According to ML-DFT (r2SCAN), Fe8NiGe2Pd [F-43m] has an ε″ (interband, 5 eV) of 7.31. According to ML-DFT (r2SCAN), BaLa₇Fe₄Se₈S₈ [Cm] has a spin polarization ratio at the Fermi energy (absolute value) of 28.0 %.